# Surrogate-model predictions

crystal & space group & method & phonon-limited resistivity at 300 K [μΩ cm] \\
\hline
LaRh & Cmcm, orthorhombic & ML-PBEsol+SOC & 33.8 \\
NaSr2In21Ni10 & Pm, monoclinic & ML-r²SCAN & 22.3 \\
Er3Cu4Zn4 & Immm, orthorhombic & ML-r²SCAN & 29.7 \\
TlMoRh & P63/mmc, hexagonal & ML-r²SCAN & 47 \\
La3Au5Zn6 & Immm, orthorhombic & ML-PBEsol & 61 \\
HfTiNi2Ge4 & P4mm, tetragonal & ML-r²SCAN & 34.2 \\
LaRu2In & P63/mmc, hexagonal & ML-r²SCAN & 68 \\
Sc3C2O & P-3m1, trigonal & ML-r²SCAN & 24.7 \\
Mg3RhAl2 & P-3m1 & ML-r²SCAN & 14.6 \\
TaNbRhCu & Pmmm, orthorhombic & ML-r²SCAN & 15.2 \\
CuMoB & Cmcm, orthorhombic & ML-r²SCAN & 17.2 \\
NiGa3 & Cmcm & ML-r²SCAN & 15.4 \\
SrMg2Si2 & P21/m, monoclinic & ML-PBEsol+SOC & 50 \\
Li3Mg8Ag & C2, monoclinic & ML-r²SCAN & 8.4 \\
Hf2MgN2 & R-3m, rhombohedral & ML-r²SCAN & 35.8 \\
Zr2V4GeAs2C3 & Cmmm, orthorhombic & ML-r²SCAN & 60 \\